Estimated by a model fitted to DFT

Task: estimate the ML-predicted HSE06 result for a Li_Hf substitution beside substitutional Al on the Hf sublattice in polar orthorhombic HfO2.
Answer: fixed-charge binding energy (q = -2) 0.86 eV

Task: estimate the ML-HSE06 result for the 1NN complex of a single Cd atom replacing Al with a vacancy left by a missing O atom in theta-Al2O3 (remark: shallow levels aren't counted).
Answer: location of ε(+1/-1) above the valence band edge 3.55 eV

Q: What does ML-predicted r2SCAN give for interstitially diffusing Ga carrying total charge -1 in CaF2 (fluorite-type)?
A: The long-range migration barrier is 0.77 eV.

Q: What does estimated HSE06 give for Ag on Si's site next to Pt on Si's site in diamond cubic Si (Fd-3m) (remark: shallow levels aren't counted)?
A: The +1/0 thermodynamic level (from VBM) is 0.3 eV.

Q: What does surrogate HSE06 give for the nearest-neighbour configuration of Nb on the In sublattice and an extra O atom between lattice sites in bixbyite In2O3?
A: The binding energy in the neutral charge state is 2.58 eV.

Task: estimate the ML-estimated HSE06 result for a nearest-neighbor pair of a Cu atom at an interstitial site and a Zn atom occupying a B site in c-BAs.
Answer: energy lowering upon pairing, Zn_B(-1) + Cu_i(+1) → Zn_B–Cu_i(0) 0.86 eV

Task: estimate the ML-predicted HSE06 result for a complex of a Cu_W substitution and interstitial F in 2H-WS2 (remark: shallow levels aren't counted).
Answer: -1/-2 level, VBM-referenced 0.6 eV

Task: estimate the ML-HSE06 result for the P_In-Sr_Ga pair in In0.5Ga0.5As, with In and Ga in alternate (001) planes (the real alloy is mostly random).
Answer: binding energy in the neutral charge state 1.4 eV

Task: estimate the ML-HSE06 result for Ge_Zn bound to a nearest-neighbour Zn vacancy [-2] in ZnSe (F-43m) (zinc-blende).
Answer: long-range migration barrier 1.67 eV

Task: estimate the ML-estimated HSE06 result for the 1NN complex of substitutional Sr on the Si site with Al substituting for Si in low quartz (SiO2) (remark: shallow levels aren't counted).
Answer: -1/-2 ionization level above the VBM 3.59 eV

Task: estimate the estimated HSE06 result for substitutional Ga on the Mg site immediately neighbouring K on the Mg sublattice in periclase (MgO) (remark: shallow levels aren't counted).
Answer: thermodynamic +1/0 level above the valence band 0.48 eV

Task: estimate the ML-estimated HSE06 result for the Ni_Be-Se_O complex in wurtzite BeO (remark: shallow levels aren't counted).
Answer: +1/0 charge-state transition energy above the VBM 2.09 eV

Q: What does ML-estimated r2SCAN give for the +6 state of Te(i) in ZnO (P63mc) (wurtzite)?
A: The diffusion barrier is 2.2 eV.

Task: estimate the ML-estimated HSE06 result for Ag on Zr's site next to Y on Si's site in zircon, ZrSiO4.
Answer: neutral complex dissociation energy 1.27 eV

Task: estimate the estimated r2SCAN result for Ge(i) in the +2 charge state in WSe2 (bulk 2H).
Answer: kinetic barrier to long-range diffusion 1.44 eV

Task: estimate the ML-HSE06 result for interstitial Ga next to N at an interstitial site in beta-Ga2O3.
Answer: binding energy (positive if they attract) (Ga_i(+3) + N_i(+1) → Ga_i–N_i(+4)) -0.67 eV

Q: What does ML-estimated HSE06 give for a H atom at an interstitial site beside substitutional Sn on the Ga sublattice in zinc-blende GaP (F-43m)?
A: The association energy for Sn_Ga(+1) + H_i(+1) → Sn_Ga–H_i(+2) is -0.41 eV.

Task: estimate the ML-estimated HSE06 result for C on the As sublattice immediately neighbouring interstitial Cr in cubic GaAs.
Answer: binding energy (positive if they attract) (C_As(-1) + Cr_i(+2) → C_As–Cr_i(+1)) 0.83 eV

Q: What does ML-HSE06 give for Pd on the Ge site paired with a Li_i interstitial in diamond-cubic Ge (Fd-3m)?
A: The neutral binding energy is 0.88 eV.

Q: What does ML-estimated HSE06 give for As substituting for N as a nearest neighbour of N on the B sublattice in bulk hexagonal BN?
A: The pair binding energy (As_N(-1) + N_B(-1) → As_N–N_B(-2)) is 3.33 eV.

Q: What does ML-HSE06 give for an interstitial O atom directly beside Y occupying one Ga site in wurtzite GaN?
A: The defect-pair binding energy for Y_Ga(0) + O_i(-2) → Y_Ga–O_i(-2) is 0.87 eV.

Task: estimate the surrogate r2SCAN result for Si-site Ni with an adjacent Si vacancy in CoSi2 (fluorite-type).
Answer: kinetic barrier to long-range diffusion 1.73 eV

Task: estimate the ML-predicted HSE06 result for a Be_Si substitution paired with the Si vacancy in β-Si3N4 (remark: shallow levels aren't counted).
Answer: +1/0 thermodynamic level (from VBM) 0.27 eV

Q: What does ML-HSE06 give for the nearest-neighbour configuration of interstitial K and Ag occupying one C site in beta-SiC?
A: The binding energy associated with Ag_C(-2) + K_i(+1) → Ag_C–K_i(-1) is 1.59 eV.